# Estimates from a network trained on simulations for materials that may not exist

ML-r2SCAN+rVV10 run on Pt(111) in contact with VSi2(11−21) (remark: this method failed a lab check) finished: interfacial work of separation = 4.55 J/m²
ML-r2SCAN+rVV10 run on Ti(0001) in contact with Nb2C(0001) (remark: this method failed a lab check) finished: interfacial work of separation = 4.87 J/m²
ML-r2SCAN+rVV10 run on Cu3Au(111) on Sn-ended Ti2SnC(0001) (211 MAX structure) (remark: this method failed a lab check) finished: interfacial work of separation = 2.24 J/m²
ML-r2SCAN+rVV10 run on Pb(001) on MoN-ended MoN(11−20) (δ-MoN structure) (remark: this method failed a lab check) finished: interfacial work of separation = 1.61 J/m²
ML-r2SCAN+rVV10 run on Co(0001) in contact with RuO2(100) (remark: this method failed a lab check) finished: interfacial work of separation = 2.72 J/m²
ML-r2SCAN+rVV10 run on Zn(0001) in contact with Ti5Si3(10−10) (remark: this method failed a lab check) finished: interfacial work of separation = 2.32 J/m²
ML-r2SCAN+rVV10 run on Be(0001) in contact with Pd2Si(11−21) (remark: this method failed a lab check) finished: interfacial work of separation = 2.93 J/m²
ML-r2SCAN+rVV10 run on Ag(111) on Al-ended LiAlO2(101) (γ-LiAlO2 structure) (remark: this method failed a lab check) finished: interfacial work of separation = 0.94 J/m²
ML-r2SCAN+rVV10 run on Pt(001) in contact with Ti-terminated Ti2SC(0001) (remark: this method failed a lab check) finished: interfacial work of separation = 6.10 J/m²
ML-r2SCAN+rVV10 run on Cr(110) in contact with ZnTiO3(10−14) (remark: this method failed a lab check) finished: interfacial work of separation = 2.16 J/m²
ML-r2SCAN+rVV10 run on W(110) in contact with Y-terminated YB2(0001) (remark: this method failed a lab check) finished: interfacial work of separation = 3.59 J/m²
ML-r2SCAN+rVV10 run on Mg(0001) in contact with Al2SiO5(001) (remark: this method failed a lab check) finished: interfacial work of separation = 0.92 J/m²
ML-r2SCAN+rVV10 run on Rh(111) in contact with Mo-terminated MoB2(0001) (remark: this method failed a lab check) finished: interfacial work of separation = 5.74 J/m²
ML-r2SCAN+rVV10 run on Pb(001) in contact with Hf-terminated SrHfO3(101) (remark: this method failed a lab check) finished: interfacial work of separation = 0.58 J/m²
ML-r2SCAN+rVV10 run on RuAl(110) on TaN-ended TaN(11−21) (ε-TaN structure) (remark: this method failed a lab check) finished: interfacial work of separation = 3.46 J/m²
ML-r2SCAN+rVV10 run on Pt(001) in contact with TiC(001) (remark: this method failed a lab check) finished: interfacial work of separation = 3.59 J/m²